Compound, Space group, Functional, αV/3 at 300 K [10⁻⁶/K]
CaRu2GeAs, Cmm2, ML-r2SCAN, 9